Estimates, from a fitted model

# ML-estimated band gap [electronvolts]; ML-estimated mean atomic volume [Å³]; ML-estimated linear thermal expansion coefficient [×10⁻⁶ K⁻¹]; ML-estimated formation enthalpy [eV/atom]; ML-estimated thermal conductivity [W/mK]
Mg4.9Zn0.1B3O9F: 6.0, 9.69, 10, -3.0, 4.17
Cs1.2K0.8CdCl4: 4.9, 32.1, 28, -2.0, 0.78
La1 O8 P1 V2: 2.3, 12.57, 8, -2.9, 2.26
Cu0.48Ag1.44Zn0.98Ge0.18Si0.85Se4: 2.0, 23.2, 8, -0.46, 0.473
Ba1 Ge1 In2 S6: 2.9, 24.9, 11, -1.1, 0.82
Al0.01ZnGa1.99O4 (Fd-3m): 4.5, 10.33, 7.7, -2.2, 9.5
Sr3F3BiS2.76Te0.24: 1.6, 21.6, 18, -2.6, 1.12
Al2CdSe2.8O1.2: 3.1, 21.9, 7.5, -1.5, 1.61